1. film of KZnF₃(110) on Bi₂S₃(100): ML-r2SCAN+rVV10 with HSE06 band edges valence band offset (KZnF₃ relative to Bi₂S₃) -2.53 eV